A fitted model's guesses for possibly hypothetical materials (not first-principles results).

NiB48As8 [Cm], point defect H(i) / an ML model of the study of a defect (r2SCAN, against HSE06's band edges) (remark: further charges may be stable) / defect formation energy for a midgap Fermi level, minimized over the allowed atomic chemical potentials 1.67 eV
film of crystalline YZrN2 on ZrO2, with 2 interfacial O atoms per nm² / ML-DFT (r2SCAN) (remark: a learned potential made the glass) / unrelaxed work of separation 4.31 J/m²
(HfO2)0.773(La2O3)0.117(Sc2O3)0.11 glass / ML-DFT (r2SCAN) (remark: a learned potential made the glass) / static relative permittivity 20.6
GaSb/In0.875Ga0.125As0.875P0.125 heterostructure on InP(001) / ML-HSE06 + SOC (remark: this method failed a lab check) / conduction band offset ΔEc (positive if lower in GaSb) -0.96 eV
Li2BaTe2(11-20) surface [P-3m1], from the bulk band edges / ML-DFT (r2SCAN) / ionization potential (IP) 4.80 eV
Sn(100)–monolayer SnS2 interface / ML-r2SCAN+rVV10 / unrelaxed work of separation W_sep 0.45 J/m²
RhZrOF5 [I4mm] / ML-DFT (r2SCAN) / electronic dielectric permittivity εel (r2SCAN meta-GGA) 3.46
ZrRuAl [Cmcm] / ML-DFT (r2SCAN) / modulus of rigidity (G) 73 GPa
MgPd2F8 [C2/m] / ML-hybrid DFT (HSE06) / predicted band gap Eg 3.05 eV
Ac5V2O12(10-10) surface [R3], from the bulk band edges / ML-r2SCAN+U / ionization potential (IP) 3.21 eV
face-centered cubic rhodium metal, dilute Sn impurity / ML-DFT (r2SCAN) / solution enthalpy referenced to the pure solute element -0.70 eV
Al0.58Hf0.42O1.265N0.297 glass / ML-r2SCAN+rVV10 (remark: a learned potential made the glass) / Young's modulus E 163 GPa
La2InN(110) surface [Cmcm] / ML-DFT (r2SCAN) / γ_surf 0.79 J/m²
Ca2PdSnO6 [P21/c] / ML-hybrid DFT (HSE06) / predicted band gap Eg 2.48 eV
NaCl(100) [Fm-3m]/NdOBr(001) [P4/nmm] stack / ML-r2SCAN+rVV10 with HSE06 band edges (remark: 4f levels left out) / valence band offset ΔEv (positive if lower in NdOBr) -0.08 eV
TiNb3Se6 [P6322] / ML-DFT (r2SCAN) / intrinsic resistivity at 300 K 102 μΩ·cm